Calculated results with some random noise added

[approximate hybrid DFT (HSE06)] monoclinic ZrO2 (space group P21/c), F on O's site next to La on Zr's site (remark: the host may rearrange around F_O–La_Zr(+2); the host may rearrange around La_Zr(+2)): E_b (Fermi level at the host's own trapped hole's level, positive if bound) = 0.22 eV
[approximate hybrid DFT (HSE06)] Hf1 O4 Si1 (space group I4₁/amd, no. 141), V_O-Hᵢ (remark: the atom fills the vacancy): transition level (+/3+) above E_v = 2.15 eV
[approximate hybrid DFT (HSE06)] wurtzite AlN, Li_Al-O_N: E_b ((Li_Al-O_N)[-] from Li_Al[2-] + O_N[+], positive if bound) = 2.35 eV
[approximate hybrid DFT (HSE06)] alpha-Al₂O₃, Ca_Al-Ti_Al: double donor level (+/2+) above E_v = 0.32 eV
[approximate hybrid DFT (HSE06)] N2 O1 Si2 (space group Cmc2₁, no. 36), C_N-O_N: E_b ((C_N-O_N)[+] from C_N[0] + O_N[+], positive if bound) = 0.12 eV
[approximate DFT (r2SCAN)] 3C-SiC, V_Si-mediated Ga_Si diffusion, charge state -2, unpaired electrons: 3 (remark: The lowest form has the vacancy as far from the guest as the definition allows, so they may repel, and be kept together only by the definition; If the spin changes on the way, to 1 unpaired electrons, the barrier in r2SCAN could be as low as 3.69 eV; If the spin changes on the way, to 1 unpaired electrons, the barrier in HSE06 could be as low as 3.60 eV): energy barrier for three-dimensional migration = 3.73 eV
[approximate hybrid DFT (HSE06)] hexagonal GaN, Fe_Ga-Nᵢ: donor level (0/+) above E_v = 1.56 eV
[approximate hybrid DFT (HSE06)] 2H-MoS2 (space group P63/mmc), Cl on S's site next to F on S's site (remark: Cl_S–F_S(+2) has its parts in two layers): E_b ((Cl_S-F_S)[2+] from Cl_S[+] + F_S[+], positive if bound) = 0.01 eV
[approximate hybrid DFT (HSE06)] o-HfO₂ (space group Pca2₁, no. 29), La_Hf-La_Hf (remark: the host may rearrange around La_Hf–La_Hf(+1)): donor level (0/+) above E_v = 0.97 eV
[approximate hybrid DFT (HSE06)] cubic Y2O3 (space group Ia-3), Hf on Y's site next to Zr on Y's site: E_b ((Hf_Y-Zr_Y)[2+] from Hf_Y[+] + Zr_Y[+], positive if bound) = -0.36 eV
[approximate DFT (r2SCAN)] diamond-cubic C, V_C-mediated S_C diffusion, charge state 0 (remark: The program warned of excitonic_instability at the lowest form or on the highest hop, so an electronic state may not be the lowest): energy barrier for three-dimensional migration = 8.19 eV
[approximate hybrid DFT (HSE06)] rutile SnO2 (space group P42/mnm), Ga on Sn's site next to Ga on Sn's site: acceptor level (-/0) above E_v = 0.89 eV
[approximate DFT (r2SCAN)] zincblende GaP, V_P-mediated Se_P diffusion, charge state -2: energy barrier for three-dimensional migration = 3.12 eV
[approximate DFT (r2SCAN)] rutile TiO₂, interstitial aluminum diffusion, charge state +3: migration barrier E_m in the [0 0 1] direction = 0.81 eV
[approximate hybrid DFT (HSE06)] tetragonal SnO, interstitial sulfur diffusion, charge state 0: E_mig within the (0 0 1) plane = 1.1 eV
[approximate hybrid DFT (HSE06)] Ga1 In1 O4 Zn1 (space group P2/m, no. 10), W_In-V_In, an ordered alloy: double donor level (+/2+) above E_v = 0.38 eV
[approximate hybrid DFT (HSE06)] β-Ga2O3 (space group C2/m), F on O's site next to Ge on Ga's site: E_b ((F_O-Ge_Ga)[0] from F_O[+] + Ge_Ga[+] + 2 e⁻, positive if bound) = -0.04 eV
[approximate hybrid DFT (HSE06)] cuprite Cu₂O, Cl_O-Zn_Cu (remark: the host may rearrange around Cl_O–Zn_Cu(-1)): acceptor level (-/0) above E_v = 1.61 eV
[approximate hybrid DFT (HSE06)] diamond cubic Si, Zn_Si-Hᵢ: E_b (n-type limit, E_F = E_c, positive if bound) = 0.83 eV
[approximate hybrid DFT (HSE06)] hexagonal La₂O₃, F_O-V_O: E_b ((F_O-V_O)[+] from F_O[+] + V_O[0], positive if bound) = -0.13 eV
[approximate DFT (r2SCAN)] GaAs (space group F-43m), Mg migration by the interstitial mechanism, zinc-blende, charge +2: energy barrier for three-dimensional migration = 1.12 eV
[approximate hybrid DFT (HSE06)] zincblende SiGe, P_Ge-P_Ge, an ordered alloy (remark: P_Ge–P_Ge can rearrange into a lower defect): E_b ((P_Ge-P_Ge)[+] from P_Ge[+] + P_Ge[+] + e⁻, positive if bound) = 0.11 eV
[approximate hybrid DFT (HSE06)] α-quartz SiO₂ (space group P3₂21, no. 154), Hf_Si-Naᵢ (remark: the host may rearrange around Hf_Si–Na_i(-1); the host may rearrange around Na_i(-1)): E_b (n-type limit, E_F = E_c, positive if bound) = 1.04 eV
[approximate hybrid DFT (HSE06)] diamond-cubic Ge (space group Fd3̄m, no. 227), S_Ge-Fᵢ: transition level (-/+) above E_v = 0.5 eV